crystal & functional & remark & electron barrier from the first layer into the second [eV] \\
\hline
PbZrO3/KNbO3 on SrSnO3(001) & an ML model of a dielectric-dependent hybrid + spin-orbit coupling & this method failed a lab check & -1.3 \\
La0.5Y0.5LuO3/BaGeO3 grown on La0.5Bi0.5In0.5Lu0.5O3(001) & an ML model of a dielectric-dependent hybrid + spin-orbit coupling & this method failed a lab check & -4.0 \\
BaTi0.75Ge0.25O3/PbTiO3 on SrZr0.5Hf0.5O3(001) & an ML model of a dielectric-dependent hybrid + spin-orbit coupling & this method failed a lab check & 0.0 \\
PbTiO3/NaNb0.75Sb0.25O3 grown on K0.5Na0.5NbO3(001) & an ML model of a dielectric-dependent hybrid + spin-orbit coupling & this method failed a lab check & -0.2 \\
KTaO3/PbZr0.5Ti0.5O3 on SrTiO3(001) & an ML model of a dielectric-dependent hybrid + spin-orbit coupling & this method failed a lab check & 0.4 \\
Ba0.5Pb0.5SnO3/BaSnO3 grown on SrTiO3(001) & an ML model of a dielectric-dependent hybrid + spin-orbit coupling & this method failed a lab check & -0.2 \\
SrZrO3/PbSnO3 grown on BaZrO3(001) & an ML model of a dielectric-dependent hybrid + spin-orbit coupling & this method failed a lab check & -2.0 \\
SrHfO3/Ba0.5Sr0.5HfO3 grown on K0.5Na0.5Ta0.75Nb0.25O3(001) & an ML model of a dielectric-dependent hybrid + spin-orbit coupling & this method failed a lab check & -0.4 \\
Y0.5Bi0.5InO3/Ba0.5Sr0.5TiO3 grown on LaAlO3(001) & an ML model of a dielectric-dependent hybrid + spin-orbit coupling & this method failed a lab check & -1.6 \\
BaZrO3/Ba0.5Ca0.5Zr0.25Hf0.75O3 grown on Sr0.5Pb0.5Zr0.75Sn0.25O3(001) & an ML model of a dielectric-dependent hybrid + spin-orbit coupling & this method failed a lab check & 0.5 \\
SrZr0.75Sn0.25O3/Ba0.5Ca0.5ZrO3 grown on PbZr0.25Sn0.75O3(001) & an ML model of a dielectric-dependent hybrid + spin-orbit coupling & this method failed a lab check & -0.7 \\
Ca0.5Pb0.5TiO3/CaZrO3 grown on CaTiO3(001) & an ML model of a dielectric-dependent hybrid + spin-orbit coupling & this method failed a lab check & 2.1 \\